Surrogate-model predictions

formula  functional  remark  result
P4/nmm BiOBr(001) on I41/a SrZnF4(001)  ML-r2SCAN+rVV10  -  work of separation per unit area 0.5 J/m²
CuPd(110) on PtSi(111) (MnP structure)  ML-r2SCAN+rVV10  this method has passed no lab check, and failed one on pairs that react  interface separation energy 3.2 J/m²
P63/mmc Co(10-10) on Pm-3m HoMg(100)  ML-r2SCAN+rVV10  -  work of separation per unit area 3.4 J/m²
orthorhombic RuSb₂(010)/cubic PbTe(110) junction  ML-r2SCAN+rVV10  -  work of separation per unit area 0.7 J/m²
Al₃Sc(111) on a TaN-terminated Ta₂N(112̄1) (ε-Fe2N type) substrate  ML-r2SCAN+rVV10  this method has passed no lab check, and failed one on pairs that react  interface separation energy 3.1 J/m²
CoAl(110) on a MoN(101̄0) (δ-MoN type) substrate  ML-r2SCAN+rVV10  this method has passed no lab check, and failed one on pairs that react  interface separation energy 3 J/m²
C2/c CaGa4O7(100) on C2/m Al2O3(100)  ML-r2SCAN+rVV10  -  work of separation per unit area 1.5 J/m²
hexagonal Hf(0001)/tetragonal ZnF₂(100) junction  ML-r2SCAN+rVV10  this method failed a lab check: work of separation  work of separation per unit area 3.2 J/m²
monoclinic AlNbO₄(201̄)/rock-salt MgO(100) junction  ML-r2SCAN+rVV10  -  work of separation per unit area 0.6 J/m²
vacancy-ordered double perovskite Cs₂ZrCl₆(100)/antiperovskite Na₃OCl(100) junction  ML-r2SCAN+rVV10  -  work of separation per unit area 0.2 J/m²
monoclinic Pt₅Se₄(001)/X₁-La₂SiO₅(010) junction  ML-r2SCAN+rVV10  this method failed a lab check: work of separation  work of separation per unit area 0.7 J/m²
TaN(112̄0) [P6̄2m]/trigonal Te(101̄0) junction  ML-r2SCAN+rVV10  this method failed a lab check: work of separation  work of separation per unit area 0.4 J/m²